| Crystal | Symmetry | System | Method | Remark | Result |
|---|---|---|---|---|---|
| RhNiMg₂Ge₂ | Ibam, #72 | - | ML-r2SCAN meta-GGA | - | plasma frequency 3.92 eV |
| hexagonal BaAl₂O₄(0001) on trigonal SiO₂(011̄1) | - | - | ML-r²SCAN+rVV10 | this method failed a lab check | W_sep 2.70 J/m^2 |
| amorphous Cu37La34Hf29 oxide | - | - | ML-r²SCAN+rVV10 | a learned potential made the glass | density 7.19 g/cc |
| InₓGa₁₋ₓAs (x = 0.6875)–InAs₁₋ₓPₓ (x = 0.8125) heterointerface grown on In₀.₇Al₀.₃As(001) | - | - | ML-HSE06 + spin-orbit coupling | this method failed a lab check | E_v(first layer) - E_v(second layer) 0.32 eV |
| BaSr2Mo3O12 | P-1 | - | ML-r2SCAN meta-GGA | - | ΔH_f -2.74 eV atom⁻¹ |
| K2CdGeTe4 | C2 | - | ML-r2SCAN meta-GGA | - | clamped-ion permittivity ε_∞ computed with the r2SCAN functional 6.33 |
| Ba13Na4Zr3As14 | P42/nmc | - | ML-r2SCAN meta-GGA | - | average linear thermal expansion coefficient at 300 K 13.5 ppm/°C |
| Zn₂Ba₂O₂SeS | P3m1, #156 | point defect Li(Ba) | ML-r²SCAN with HSE06 band edges | further charges may be stable | trap level E_t − E_v (−/0) 0.43 eV |